Estimated by a model fitted to DFT

Formula, Theory, Remark, Work of separation [J/m²]
C2/c Ta6S(100) on P-6m2 WC(11-20), surrogate r2SCAN+rVV10, -, 4.2
HfSi2(010) on NbAs2(20-1), surrogate r2SCAN+rVV10, -, 2.8
MoB(001) on YRh2(111), surrogate r2SCAN+rVV10, -, 3.6
Pbcn V2C(111) on P4/mmm FePt(101), surrogate r2SCAN+rVV10, -, 3.8
Ga2AsP(100) [zincblende (110)] on BiOI(001), surrogate r2SCAN+rVV10, -, 0.2
P-3m1 BaMg2Sb2(0001) on Fm-3m K2Se(111), surrogate r2SCAN+rVV10, -, 0.5
ScGe(010) on RuB2(100), surrogate r2SCAN+rVV10, -, 2.6
1T'-MoTe2(001) on Na2Se(111), surrogate r2SCAN+rVV10, this method failed a lab check: work of separation, 0.3
Re(10-10) on tetragonal GeO2(110), surrogate r2SCAN+rVV10, this method failed a lab check: work of separation, 1.9
PtGe2(101) on AgLaOS(001), surrogate r2SCAN+rVV10, this method failed a lab check: work of separation, 1.5
Cu(111)/LiF(001), surrogate r2SCAN+rVV10, this method failed a lab check: a work of adhesion's change between two substrates, 0.4
Sc(0001)/Ta-ended tungsten carbide-structured TaN(10−12), surrogate r2SCAN+rVV10, "this method has passed no lab check, and failed one on pairs that react", 3.4